A fitted model's guesses for materials that may not exist

Calculations on Ru2Si on ZnTe(110) with ML-DFT-r2SCAN yield an interfacial energy of 1.3 J/m^2.

With ML-DFT-r2SCAN, we obtain for VN on O-terminated diamond(110) an interfacial energy of -2.5 J/m^2.

Calculations on AlN(101̄0) with a Ti₃Rh₅ overlayer with ML-DFT-r2SCAN yield an interfacial energy of 2.2 J/m^2.

With ML-DFT-r2SCAN, we obtain for AlN(0001) with a Co₂Si overlayer an interfacial energy of 2.6 J/m^2.

Calculations on InGaP₂(110) with a ScNiGa₂ overlayer with ML-DFT-r2SCAN yield an interfacial energy of 0.4 J/m^2.

With ML-DFT-r2SCAN, we obtain for Sn on InAlP2(001) an interfacial energy of 0.4 J/m^2.

With ML-DFT-r2SCAN, we obtain for ZnSe(110) with a Eu overlayer an interfacial energy of -4.5 J/m^2.

Calculations on AlP(110) with a TiIr₃ overlayer with ML-DFT-r2SCAN yield an interfacial energy of 0.7 J/m^2.

Calculations on ZnO(0001) with a CaSi overlayer with ML-DFT-r2SCAN yield an interfacial energy of -3.5 J/m^2.

Calculations on AlP(110) with a VZn₃ overlayer with ML-DFT-r2SCAN yield an interfacial energy of 1.1 J/m^2.

With ML-DFT-r2SCAN, we obtain for 6H-SiC(0001̄) with a ScCo₂ overlayer an interfacial energy of 1.4 J/m^2.

Calculations on SiGe(100) with a TaC overlayer with ML-DFT-r2SCAN yield an interfacial energy of 1.4 J/m^2.

Calculations on HfW2 on InAlP2(001) with ML-DFT-r2SCAN yield an interfacial energy of 0.2 J/m^2.

With ML-DFT-r2SCAN, we obtain for AlGaSb₂(110) with a Zr₂Ni overlayer an interfacial energy of 0.0 J/m^2.

With ML-DFT-r2SCAN, we obtain for Sn on O-terminated diamond(111) an interfacial energy of -2.4 J/m^2.

Calculations on N-terminated diamond(110) with a TaC overlayer with ML-DFT-r2SCAN yield an interfacial energy of 5.1 J/m^2.

Calculations on Si(110) with a MoNi₄ overlayer, with Au segregation with ML-DFT-r2SCAN yield an interfacial energy of -0.4 J/m^2.

With ML-DFT-r2SCAN, we obtain for NbRh on ZnS(110) an interfacial energy of 0.8 J/m^2.

With ML-DFT-r2SCAN, we obtain for IrSi on ZnTe(110) an interfacial energy of 1.5 J/m^2.

Calculations on ZrGe2 on Ge(111) with ML-DFT-r2SCAN yield an interfacial energy of 1.0 J/m^2.

Calculations on AlGaAs₂(001) with a Ni₂B overlayer with ML-DFT-r2SCAN yield an interfacial energy of 1.4 J/m^2.

Calculations on BP(110) with a ZrIr₃ overlayer with ML-DFT-r2SCAN yield an interfacial energy of 1.3 J/m^2.

With ML-DFT-r2SCAN, we obtain for CdS(0001) with a CuSe₂ overlayer an interfacial energy of 0.3 J/m^2.

With ML-DFT-r2SCAN, we obtain for TaIr3 on AlAs(001) an interfacial energy of 1.2 J/m^2.